Estimated by a model fitted to DFT

## NaHoS2(10-14) deposited on LiH(100)
ML-predicted r2SCAN+rVV10 results
work of separation: 0.5 J/m²

## LiO(10-12) deposited on AuI(001)
ML-predicted r2SCAN+rVV10 results
work of separation: 0.4 J/m²

## P4/mcc NbTe4(100) on R-3m BaNiF6(11-20)
ML-predicted r2SCAN+rVV10 results
remark: this method failed a lab check: work of separation
work of separation: 0.6 J/m²

## Pm-3n V3Ge(100) on P4/nmm BaZrN2(001)
ML-predicted r2SCAN+rVV10 results
remark: this method failed a lab check: work of separation
work of separation: 1.7 J/m²

## Cu(001) on Ga2O3(0001) (corundum structure)
ML-predicted r2SCAN+rVV10 results
remark: this method failed a lab check: a work of adhesion's change between two substrates
work of separation: 1.4 J/m²

## Sr3V2O8(0001) deposited on CaO2H2(0001)
ML-predicted r2SCAN+rVV10 results
work of separation: 0.8 J/m²

## WN(0001) deposited on ZrTe3(001)
ML-predicted r2SCAN+rVV10 results
work of separation: 1.6 J/m²

## CuFeO2(01-12) deposited on cubic GeTe(100)
ML-predicted r2SCAN+rVV10 results
work of separation: 0.6 J/m²

## Zr2Se(100) deposited on PtTe2(0001)
ML-predicted r2SCAN+rVV10 results
work of separation: 1.1 J/m²

## LaRu2(111) deposited on NbRu(101)
ML-predicted r2SCAN+rVV10 results
work of separation: 3.4 J/m²

## As(0001) deposited on WC(10-11)
ML-predicted r2SCAN+rVV10 results
work of separation: 2.2 J/m²

## NiSi(111) deposited on Cr(110)
ML-predicted r2SCAN+rVV10 results
work of separation: 4.5 J/m²